compound & method & remark & density ρ [g/cc] \\
\hline
amorphous Sb12Te51S37 & ML-r2SCAN+rVV10 & a learned potential made the glass & 4.78 \\